Q: What does ML-r²SCAN with hybrid band edges give for amorphous Zn0.6Ni0.4O1 on 4H-SiC (remark: a learned potential made the glass; this method failed a lab check)?
A: The electron barrier is -1.4 eV.

Task: estimate the ML-r²SCAN with hybrid band edges result for Al0.5Lu0.5S0.6N0.6 on GaN (remark: a learned potential made the glass; this method failed a lab check).
Answer: electron barrier 1.0 eV

Task: estimate the ML-r²SCAN with hybrid band edges result for ZnxBe1−xO (x = 0.6) on GaN (remark: a learned potential made the glass; this method failed a lab check).
Answer: electron barrier 0.5 eV

Task: estimate the ML-r²SCAN with hybrid band edges result for Be0.7La0.3O1.15 on 4H-SiC (remark: a learned potential made the glass; this method failed a lab check).
Answer: electron barrier 1.1 eV

Q: What does ML-r²SCAN with hybrid band edges give for HfxSi1−xO2 (x = 0.9) on GaN (remark: a learned potential made the glass; this method failed a lab check)?
A: The electron barrier is 2.1 eV.

Task: estimate the ML-r²SCAN with hybrid band edges result for Sr0.6Si0.4O1.4 on GaAs (remark: a learned potential made the glass; this method failed a lab check).
Answer: electron barrier 2.2 eV

Q: What does ML-r²SCAN with hybrid band edges give for Al0.9Dy0.1O1.5 on GaN (remark: a learned potential made the glass; this method failed a lab check; 4f levels left out)?
A: The electron barrier is 2.5 eV.

Q: What does ML-r²SCAN with hybrid band edges give for La0.5In0.5O0.91N0.39 on GaN (remark: a learned potential made the glass; this method failed a lab check)?
A: The electron barrier is -0.4 eV.

Q: What does ML-r²SCAN with hybrid band edges give for Nb0.6Ge0.4O2.3 on SiGe3 (remark: a learned potential made the glass; this method failed a lab check)?
A: The electron barrier is 1.0 eV.

Task: estimate the ML-r²SCAN with hybrid band edges result for In0.8Si0.2O1.6 on 4H-SiC (remark: a learned potential made the glass; this method failed a lab check).
Answer: electron barrier -1.8 eV

Task: estimate the ML-r²SCAN with hybrid band edges result for amorphous Hf0.9Ti0.1O2 on GaN (remark: a learned potential made the glass; this method failed a lab check).
Answer: electron barrier 1.5 eV

Task: estimate the ML-r²SCAN with hybrid band edges result for Ta0.9Zr0.1O1.49N0.64 on 4H-SiC (remark: a learned potential made the glass; this method failed a lab check).
Answer: electron barrier -0.3 eV